Learned estimates of DFT results for known or invented materials.

HfMo2O8 in P1 was studied in ML-DFT-r2SCAN, where its high-frequency dielectric constant equals 4.16. monoclinic Ta2NbV5O20 in Cm, #8 was studied in ML-r2SCAN+U and HSE06, where its high-frequency dielectric constant equals 4.38. Ba2In2O5 in C2/c was studied in ML-DFT-r2SCAN, where its high-frequency dielectric constant equals 4.26. Within ML-DFT-HSE06, monoclinic Ba2SrTe3 in C2/c, #15 is found to have a high-frequency dielectric constant of 5.36. orthorhombic Cs2Na(NH2)3 in Pnma, #62 was studied in ML-DFT-HSE06, where its high-frequency dielectric constant equals 2.72. monoclinic Ca4GdSe(BSe3)3 in Cm, #8 was studied in ML-DFT-HSE06, where its high-frequency dielectric constant equals 5.27. rhombohedral CdInSbTe in R3m, #160 was studied in ML-HSEsol, where its high-frequency dielectric constant equals 10.1. Within ML-DFT-HSE06, monoclinic CuGaSiO4 in P2_1/c, #14 is found to have a high-frequency dielectric constant of 3.05.